Ti₂Ca₃O₇ in Cmcm, #63, O vacancy (V_O) diffusion, ion charge: -2, path: the easiest by ML-HSE06 on a learned potential's paths => barrier height for migration 0.65 eV
interface of Ge₀.₉₀₆₂₅Si₀.₀₉₃₇₅ with In₀.₃₁₂₅Al₀.₆₈₇₅As₀.₇₅P₀.₂₅, pseudomorphic on GaAs(110) by ML-HSE06 + SOC (remark: this method failed a lab check) => valence band step from In₀.₃₁₂₅Al₀.₆₈₇₅As₀.₇₅P₀.₂₅ to Si₀.₀₉₃₇₅Ge₀.₉₀₆₂₅ 0.92 eV
YPtSb in F-43m, Ge on Sb's site by ML-r2SCAN with HSE06 band edges (remark: further charges may be stable) => donor level (+/0) above Ev 0.01 eV
B₁₆Co₈₂La₂ metallic glass by ML-r²SCAN (remark: a learned potential made the glass; the modulus is about 15% above a fully relaxed glass's) => Young's modulus of elasticity 159 GPa
ordered BeCd₄Te₁.₂₅Se₃.₇₅ in P3m1, #156 by ML-HSEsol => static dielectric constant ε0 9.3
LiZr2Ir2CuSn2 in R3m by ML-r2SCAN+rVV10 => valence-band hole effective mass 0.87 m_0
Zn7Ga in Fm-3m by ML-r²SCAN => modulus of rigidity 17.4 GPa
a-Al₀.₄₇Hf₀.₃₉Sr₀.₁₄O₁.₆₂₅ by ML-r2SCAN+rVV10 (remark: a learned potential made the glass) => Young's modulus of elasticity 125 GPa
amorphous Te90Zr10 oxide by ML-r2SCAN+rVV10 (remark: a learned potential made the glass) => dens. 5.50 g/cm^3
GaAu₇Ba₂ in P4̄m2, #115 by ML-PBEsol => bulk resistivity at room temperature 37.9 μΩ·cm
MnCl₄O₁₀ in I4/m, #87 by ML-r²SCAN => estimated energy band gap 1.24 eV
ZnBeGeSiAs₄ in I4̄, #82 by ML-HSEsol => estimated energy band gap 1.29 eV
ZnCu₈Pb₃O₈ in C2, #5, (101) facet, from the bulk band edges by ML-HSE06 => ionization potential 5.35 eV
Pt₃Ir₅Ni₂Ga₄Al₆ in Cmmm, #65 by ML-r²SCAN => estimated energy band gap 0.00 eV
P63/mmc Hf(0001) on P63mc CdS(0001)B, fit 2 by ML-r2SCAN+rVV10 (remark: this method failed a lab check) => interface separation energy 3.00 J/m²
BeMg₃Te₄ in I4̄2m, #121 by ML-r2SCAN0 => static dielectric constant ε0 7.5